ML estimates for materials that may not exist.

| Formula | Functional | Remark | n-type Schottky barrier [eV] |
|---|---|---|---|
| P-3m1 Ag2F(10-10) on Pnma LaInO3(100) | ML-r²SCAN+rVV10 with HSE06 band edges | this method failed a lab check | 2.5 |
| P63/mmc Cr2AlC(10-10) on I4/mmm Ba2ZnN2(001) | ML-r²SCAN+rVV10 with HSE06 band edges | this method failed a lab check | 0.6 |
| TaON(111) covered by WN(0001) | ML-r²SCAN+rVV10 with HSE06 band edges | this method failed a lab check | 0.5 |
| ε-GaSe(0001) covered by Ta(110) | ML-r²SCAN+rVV10 with HSE06 band edges | this method failed a lab check | 1.3 |
| Im-3m Fe(110) on Fm-3m Li3Sb(110), fit 3 | ML-r²SCAN+rVV10 with HSE06 band edges | this method failed a lab check | 0.2 |
| SrNiF6(11-20) covered by TbMg(100) | ML-r²SCAN+rVV10 with HSE06 band edges | this method failed a lab check; 4f levels left out | 0.4 |
| P63/mmc La(0001) on R3m BaTiO3(11-20) | ML-r²SCAN+rVV10 with HSE06 band edges | this method failed a lab check | 0.2 |
| SnO2(110) covered by TiAl(110) | ML-r²SCAN+rVV10 with HSE06 band edges | this method failed a lab check | -0.5 |
| InSe(0001) [P-6m2] covered by Pt2Si3(0001) | ML-r²SCAN+rVV10 with HSE06 band edges | this method failed a lab check | -0.1 |
| CaTa4O11(11-20) covered by Ir3Si4(100) | ML-r²SCAN+rVV10 with HSE06 band edges | this method failed a lab check | 0.9 |
| AlGaN2(010) [wurtzite (10-10)] covered by NdHg(100), fit 2 | ML-r²SCAN+rVV10 with HSE06 band edges | this method failed a lab check; 4f levels left out | 1.9 |
| TiPtGe(110) covered by TaMoN(001) | ML-r²SCAN+rVV10 with HSE06 band edges | this method failed a lab check | 1.2 |